A machine-learned model estimated all of the following values to approximate the stated functional; they are not calculations or measurements. Some random noise has been added.

What does estimated r2SCAN give for the interfacial segregation energy (energy at the preferred interface site, taking the semiconductor interior as zero) of C<sub>49</sub>-TiSi<sub>2</sub> on Ge (110) with the Fe_i defect at the interface (remark: an idealized interface)? -4.0 eV.
Here the binding energy (positive if they attract) (between neutral defects) for Cd on Ca's site next to interstitial Pt in CaF2 (Fm-3m) is given by estimated HSE06 as 2.1 eV.
The entry for the Li/Ge (110) heterointerface hosting a single Pt interstitial (remark: an idealized interface) records the estimated r2SCAN segregation energy (minimum dopant energy over interface sites minus its energy within the semiconductor) as -2.7 eV.
Within estimated r2SCAN, the relaxed separation work (lower of the values for leaving the impurity on the film or on the substrate) for an overlayer of Au (111) on BaWO<sub>4</sub> (001) with Cl impurities at 1.2e15 cm⁻² at the buried interface (remark: not checked against measurements) comes to about 0.04 J/m².
As for the (Se$_{\mathrm{F}}$–O$_{\mathrm{i}}$) defect complex in calcium difluoride (CaF$_2$) (Fm-3m, no. 225), the E$_b$ (> 0 is attractive) for neutral defects with estimated HSE06 comes out at about 3.1 eV.
Density functional theory with estimated HSE06 puts the pair binding energy for neutral pair from neutral constituents (isolated defects minus complex) for a pair made of the O interstitial and a Br-on-F substitution in cubic CaF2 at about 0.7 eV.
Entry for the B2TeV complex in elemental silicon: estimated HSE06 vacancy-dopant cluster binding energy (amount by which the neutral cluster lies below all its isolated neutral parts) = 4.6 eV.
Evaluating the binding energy (energy released on pairing) for neutral defects for a defect pair of the Cu interstitial and the vanadium interstitial in baddeleyite (zirconium dioxide) with estimated HSE06 gives 0.3 eV.
The estimated HSE06 functional places the binding energy (neutral defects, positive if bound) for a vacancy–Ag defect pair (Va_Ga–Ag_Ga) in CuAu-I ordered In₀.₅Ga₀.₅As (alloy in an ordered configuration) at 0.1 eV.
For one Se atom in place of a host Si atom in the interfacial region of amorphous Sc<sub>0.9</sub>Al<sub>0.1</sub>O<sub>1.5</sub>/Si (001) (remark: an idealized interface; a learned potential made the glass), the estimated r2SCAN segregation energy (final minus initial energy as the dopant leaves the semiconductor interior for the best interface site) is -1.0 eV.
For the complex formed when interstitial Fe joins a vacancy whose nearest neighbours include one Ge in Si-I, the trap binding energy (last interstitial only, all species neutral, positive if trapped) at the estimated HSE06 level of theory is 4.0 eV.
Estimated r2SCAN relaxed work of adhesion for Ni (001) on SrO (001) with an amount of S equivalent to 1/3 ML where the two meet (remark: not checked against measurements): about 0.20 J/m².
For the defect in α-germanium made by adding an interstitial vanadium atom to a complex of one vacancy and two Bi on adjoining lattice sites (remark: all defects neutral), we find the estimated HSE06 incremental interstitial binding energy to be about 1.9 eV.
For the Si_O–H_i complex in bromellite (BeO), we find the estimated HSE06 pair binding energy (positive means attraction) for neutral pair from neutral constituents to be about 4.66 eV.
For a complex of H in an interstitial position and vanadium in an interstitial position in bixbyite indium oxide, we find the estimated HSE06 binding energy for neutral pair from neutral constituents (positive means attraction) to be 0.41 eV.
The estimated HSE06 number for the full dissociation energy (cost of separating the cluster into a vacancy and individual dopants, all neutral) of the vacancy-dopant cluster C4V in Si is 2.37 eV.
The binding energy of the complex (neutral pair from neutral constituents, isolated defects minus complex) that estimated HSE06 assigns to the (Sr_Ge + Cd_Si) complex in zinc-blende Si0.5Ge0.5 (F-43m, no. 216, compositionally ordered alloy) is 1.9 eV.
For a system consisting of interstitial Co attached to the vacancy-dopant cluster N4V in diamond-cubic Ge (Fd-3m) (remark: all defects neutral), the estimated HSE06 incremental interstitial binding energy is 0.4 eV.
